Machine-learning estimates, not calculations

Crystal, Method, Remark, Work of separation (WoS) [J m⁻²]
tungsten(100) (Im-3m)/orthorhombic yttrium monosilicide (001) stack, ML-estimated r2SCAN+rVV10, -, 3.85
hexagonal tantalum disilicide (10-10)/cubic SiGe(110) stack, ML-estimated r2SCAN+rVV10, this method failed a lab check: work of separation, 2.61
cubic thorium monophosphide (100)/hexagonal AuSn(10-10) stack, ML-estimated r2SCAN+rVV10, -, 1.39
monoclinic Ir4Si5(001)/hexagonal trititanium aluminide (20-21) stack, ML-estimated r2SCAN+rVV10, -, 4